# Estimates from a network trained on simulations for real and hypothetical materials (not simulated directly)

According to ML-HSE06, CaSc(BO3)2 [R-3] has a predicted band gap of 0.00 eV.
According to ML-HSE06, Y2CaSiO6 [P2_1/c, No. 14] has a predicted band gap of 6.40 eV.
According to ML-DD-r²SCANH with spin-orbit coupling, ordered In0.5Ga0.5As0.5P0.5 [I2_12_12_1, No. 24] has a predicted band gap of 1.26 eV.
At the ML-HSE06 level, K3Pb2PaS6 [C222_1, No. 20] shows a predicted band gap of 2.55 eV.
According to ML-G0W0 with spin-orbit coupling, Ba3CdPb8Se12 [Immm] has a predicted band gap of 1.06 eV.
According to ML-HSE06, Cs2U2Mn2SbTe3S6 [C2/m] has a predicted band gap of 1.52 eV.
According to ML-HSE06, tantalum triselenide (TaSe3) [Cmcm, No. 63] has a predicted band gap of 0.00 eV.
According to ML-HSE06, NiAgAuS3 [P-31m] has a predicted band gap of 0.42 eV.
At the ML-HSE06 level, Zr2Be2C3 [P6_3/mmc, No. 194] shows a predicted band gap of 0.00 eV.
At the ML-HSE06 level, MnNi9RuPt2Rh9 [Fmmm, No. 69] shows a predicted band gap of 0.00 eV.
At the ML-HSE06 level, Ca5Ta4O15 [P-3c1, No. 165] shows a predicted band gap of 5.13 eV.
According to ML-HSE06, Sr2YGa3HfGe2O14 [C2, No. 5] has a predicted band gap of 5.19 eV.
According to ML-HSE06, Rb2Ce2NpS6 [C2/m, No. 12] has a predicted band gap of 2.16 eV.
According to ML-HSE06, V2AuGaO6 [R3, No. 146] has a predicted band gap of 1.94 eV.
According to ML-HSE06+D3, CaUO2(SeO3)2 [P-1, No. 2] has a predicted band gap of 3.85 eV.
At the ML-HSE06 level, Tl2ScNpSe4 [P2/m] shows a predicted band gap of 1.24 eV.